Estimates, from a fitted model

ML-estimated high-frequency relative permittivity:
CsCrAs<sub>2</sub>S<sub>7</sub>: 5.5
Cs<sub>0.9</sub>Na<sub>0.1</sub>F: 2.19
BaSO<sub>3</sub>: 3.00
tetragonal La<sub>2</sub>PO<sub>4</sub> (space group I4/mmm, tetragonal): 4.21
NaSi<sub>4</sub>O<sub>10</sub>: 2.26
RbErSiS4: 4.53
K<sub>3</sub>CaAlF<sub>8</sub>: 1.88
Dy<sub>2</sub>Ti<sub>2</sub>S<sub>7</sub>: 10.6
TiCoF<sub>6</sub>: 2.42
Ce<sub>0.9</sub>Dy<sub>0.1</sub>S<sub>1.85</sub>: 8.2
CoSiF<sub>6</sub>: 1.98
tetragonal BeSiP<sub>2</sub> (space group I-42d, tetragonal): 8.5
Ti3(AuO3)4: 6.2
LiGa0.75Al0.25O2: 2.87
KGa2SnPSe7: 6.6
K6Pt2O7 (space group P21/c): 3.38
DyTaS<sub>4</sub>: 8.3
Ca4V8Si2As2S17: 8.5
H<sub>3</sub>Fe: 7.4
trigonal BiCoTeO<sub>6</sub> (space group P-31c, trigonal): 5.3
Al<sub>0.32</sub>B<sub>0.32</sub>In<sub>0.13</sub>Ga<sub>0.23</sub>P: 8.8
SnSO: 5.5
Co<sub>0.8</sub>Cu<sub>0.2</sub>F<sub>2</sub>: 2.36
SrV4O6: 8.5